Estimates, from a fitted model

For each compound: ML-estimated volume per atom [Å³]; ML-estimated thermal conductivity [W/(cm K)]; ML-estimated formation enthalpy [eV/atom]
Eu11Pb3C8 | 24.1 0.023 -0.34
Pb2V2O5 | 13.45 0.028 -1.99
LuNiBr2 | 23.7 0.027 -1.33
KDy2Ag3S5 | 22.7 0.008 -1.35
EuBa2NiO6 | 14.38 0.024 -2.49
Ca(AlH)2 | 15.21 0.060 -0.29
Cd3RhN | 16.59 0.10 -0.10
RbSr3Os2O9 | 14.39 0.017 -2.17
TlNdF4 | 17.08 0.012 -3.46
ordered RbMgMo0.5W1.5O7 | 15.69 0.016 -2.41
Fe0.8Co0.2OF | 11.13 0.050 -2.05
Ba2NiGe2O7 | 16.06 0.026 -2.40
Rb7Cd2Cl10Br | 32.1 0.0070 -2.02
Ca5Al3F19 | 12.71 0.036 -4.10
AlLa2Li3O6 | 11.76 0.027 -3.12
NdLiAl4Se8 | 24.4 0.009 -1.33